Rough figures, taken from calculations and perturbed at random.

For migration of the Bi_Si–V_Si pair in 3C-carborundum (F-43m, No. 216, neutral, unpaired electrons: 1) (remark: The lowest form's or the saddle's largest moves, in the smaller cell and then in HSE06, add up to over 0.8 Å, so HSE06's value is less sure), approximate DFT-r2SCAN gives the highest transition-state energy among solute hops as 4.4 eV.
The Em (3D, upper bound) for migration of the As_N–V_N pair in β-trisilicon tetranitride (P63/m, No. 176, +1 charge state), according to approximate DFT-r2SCAN, is about 5.30 eV.
The approximate DFT-r2SCAN data give the most negative segregation energy for Ta in hcp Co at 800 K as -0.70 eV.
The approximate r²SCAN+rVV10 with HSE06 band edges data give the conduction band lineup (MoS2 measured from SbI3) for MoS2 on SbI3 as 0.3 eV.
For the valence band lineup (InSe measured from MgPSe3) for MgPSe3/InSe bilayer (remark: this method failed a lab check: barrier for holes), the approximate r²SCAN+rVV10 with HSE06 band edges value is about -0.31 eV.
Based on approximate DFT-r2SCAN, the migration barrier height along [0 0 1] for magnesium diffusing interstitially in zircon-type hafnium(IV) silicate (I41/amd, No. 141, +2 charge state) is estimated at about 0.15 eV.
